Estimates, from a fitted model

compound | ML-estimated forbidden gap [electronvolts]
Ru0.91Ir0.09Se2: 0.80
HgAg2S4Si: 2.20
rhombohedral B0.85C0.15 (No. 166): 1.42
C0.95Ge0.05O: 5.61
Ag2SrGeSe4: 1.38
B3Ba5.6F5O9Sr1.4: 5.23
RbScSe2: 2.40
Ga0.98B0.02N: 3.37
Y0.04Ti3.96Pb2O9F2: 3.08
Rb6ZnTe3I20: 1.44
Fe4B2O9: 2.28
Ho6Ga8Pd3S24: 2.06
Hf0.29Ti0.71Se2: 0.13
Cu2CdGeS1.7Se2.3: 1.63
Al0.8In0.2Sb: 1.53
Li2Si2Cd3Te8: 1.82
SbTe0.05Se0.95I: 1.62
Ba3Sr6V6Fe2O26: 1.89
Na2MnSi2Se6: 2.35
La0.04Yb0.96BaO3: 3.91
Pr6Mo2Au2Cl6O15: 2.56
cubic Zr0.85Sn0.15W2O8 (No. 198): 4.00
MgSnP2: 1.92
Sb2Se0.94Te2.06: 0.30